Surrogate-model predictions

[ML-r²SCAN+rVV10] cubic Pd3Sn(111) grown on inverse perovskite Ti3InN(100): ideal work of separation (W_sep) = 3.1 J/m^2
[ML-r²SCAN+rVV10] fcc Cu(110) grown on pyrite-type PdAs2(110): ideal work of separation (W_sep) = 2.3 J/m^2
[ML-r²SCAN+rVV10] hexagonal Pr(0001) grown on rhombohedral RbTbSe2(11-20) (remark: this method failed a lab check: work of separation): ideal work of separation (W_sep) = 1.2 J/m^2
[ML-r²SCAN+rVV10] Fd-3m YNi2(100) on P-43m Cu3NbS4(100) (remark: this method failed a lab check: work of separation): ideal work of separation (W_sep) = 1.9 J/m^2
[ML-r²SCAN+rVV10] TiO2(112) (I4_1/amd) grown on zinc-blende BN(110): ideal work of separation (W_sep) = 0.7 J/m^2
[ML-r²SCAN+rVV10] Ag(001) in contact with Al-terminated AlB2(0001) (aluminium diboride type) (remark: this method has passed no lab check, and failed one on pairs that react): separation work = 2.2 J/m^2
[ML-r²SCAN+rVV10] P21/c Ca3WO6(001) on Cmme Pb2OClF(010): ideal work of separation (W_sep) = 0.5 J/m^2
[ML-r²SCAN+rVV10] hexagonal Cd(10-10) grown on orthorhombic YGe(111): ideal work of separation (W_sep) = 1.4 J/m^2
[ML-r²SCAN+rVV10] Pbam PbZrO3(011) on I4/mmm Bi2O2Te(112): ideal work of separation (W_sep) = 0.7 J/m^2
[ML-r²SCAN+rVV10] orthorhombic YGe3(021) grown on B3 BeTe(110) (remark: this method failed a lab check: work of separation): ideal work of separation (W_sep) = 0.8 J/m^2
[ML-r²SCAN+rVV10] ζ-Fe2N-type V2C(110) grown on hexagonal C(0001): ideal work of separation (W_sep) = 1.5 J/m^2
[ML-r²SCAN+rVV10] cubic HfN(100) grown on trigonal BaMg2As2(0001) (remark: this method failed a lab check: work of separation): ideal work of separation (W_sep) = 1 J/m^2